Surrogate-model predictions

crystal & functional & remark & work of separation [J/m²] \\
\hline
tetragonal TaTe4(100)/cubic Na3OCl(110) interface & surrogate r2SCAN+rVV10 & this method failed a lab check: work of separation & 0.39 \\
orthorhombic MoP2(010)/orthorhombic Ag3Sn(001) interface & surrogate r2SCAN+rVV10 & - & 1.37 \\
cubic CoAl(110)/rhombohedral Al4C3(0001) interface & surrogate r2SCAN+rVV10 & this method failed a lab check: work of separation & 1.56 \\
orthorhombic Mo2C(010)/rhombohedral CsGeI3(11-20) interface & surrogate r2SCAN+rVV10 & this method failed a lab check: work of separation & 1.57 \\
hexagonal KSnAs(10-10)/cubic RuSe2(100) interface & surrogate r2SCAN+rVV10 & - & 0.85 \\
orthorhombic HfGe2(001)/rhombohedral Sb(0001) interface & surrogate r2SCAN+rVV10 & - & 0.71 \\
hexagonal AuSn(10-11)/trigonal MgCl2(0001) interface & surrogate r2SCAN+rVV10 & this method failed a lab check: work of separation & 0.22 \\
cubic LaNi2(110)/rhombohedral KBiS2(10-14) interface & surrogate r2SCAN+rVV10 & this method failed a lab check: work of separation & 2.03 \\
Ta-terminated Ta2N(0001)–Al(111) interface & surrogate r2SCAN+rVV10 & this method has passed no lab check, and failed one on pairs that react & 4.35 \\
P6/mmm TaB2(10-11) on Fm-3m ScSb(100) & surrogate r2SCAN+rVV10 & - & 1.57 \\
tetragonal Ba2Nb5O9(001)/cubic C(110) interface & surrogate r2SCAN+rVV10 & this method failed a lab check: work of separation & 2.75 \\
P63/mmc Ru(10-10) on P42/ncm AuI(001) & surrogate r2SCAN+rVV10 & this method failed a lab check: work of separation & 1.26 \\
tetragonal In(110)/tetragonal MgGeP2(110) interface & surrogate r2SCAN+rVV10 & this method failed a lab check: work of separation & 0.92 \\
P63/mmc La(0001) on P63/mmc Ta2GaC(0001) & surrogate r2SCAN+rVV10 & - & 3.24 \\
orthorhombic RuB2(110)/rhombohedral CaCN2(11-20) interface & surrogate r2SCAN+rVV10 & this method failed a lab check: work of separation & 1.35 \\
Im-3m Na(100) on P4/mbm Mo3B2(201) & surrogate r2SCAN+rVV10 & - & 1.41 \\
cubic NiAl(110)/cubic HgF2(110) interface & surrogate r2SCAN+rVV10 & this method failed a lab check: work of separation & 2.88 \\
tetragonal Ni2B(101)/tetragonal Ga2Te5(100) interface & surrogate r2SCAN+rVV10 & this method failed a lab check: work of separation & 1.8 \\
hexagonal VP(10-10)/orthorhombic ZnCl2(010) interface & surrogate r2SCAN+rVV10 & this method failed a lab check: work of separation & 0.89 \\
cubic Mo3Ge(100)/cubic Sc4C3(100) interface & surrogate r2SCAN+rVV10 & this method failed a lab check: work of separation & 3.74 \\
monoclinic ZnSiO3(100)/rhombohedral CdCN2(01-12) interface & surrogate r2SCAN+rVV10 & - & 1.07 \\
cubic MgO(100)/orthorhombic PdP2O6(010) interface & surrogate r2SCAN+rVV10 & - & 0.81 \\
NiAl(110) on Ga2O3(11−20) (corundum structure) & surrogate r2SCAN+rVV10 & this method failed a lab check: a work of adhesion's change between two substrates & 1.61 \\
rhombohedral CuGaO2(01-12)/tetragonal Ba3In2O6(001) interface & surrogate r2SCAN+rVV10 & - & 1.06 \\